Learned estimates of DFT results for possibly hypothetical materials (not first-principles results).

Cr14MnV in #65 was studied in ML-r²SCAN, where its bulk modulus K equals 102 GPa. GaTi3 in #62 was studied in ML-r²SCAN, where its bulk modulus K equals 115 GPa. Within ML-r²SCAN, MgMoNiPt in #119 is found to have a bulk modulus K of 187 GPa. Within ML-r²SCAN, AsGaNi2 in #14 is found to have a bulk modulus K of 141 GPa. Within ML-PBEsol, As2Ni2V in #139 is found to have a bulk modulus K of 153 GPa. Within ML-r²SCAN, YScO3 in P63/mmc is found to have a bulk modulus K of 167 GPa. LaNiO6PoSc in #12 was studied in ML-r²SCAN, where its bulk modulus K equals 155 GPa. Ag3Ga6LaMg8Ni in #42 was studied in ML-r²SCAN, where its bulk modulus K equals 67 GPa. Within ML-r²SCAN, Co2FeB3 in Cmcm is found to have a bulk modulus K of 279 GPa. Within ML-r2SCAN+U, CaNiO3 in #221 is found to have a bulk modulus K of 167 GPa. Fe2Ni4Bi6O15 in P-1 was studied in ML-r²SCAN, where its bulk modulus K equals 92 GPa. Mg2N3Nb in #67 was studied in ML-r²SCAN, where its bulk modulus K equals 137 GPa.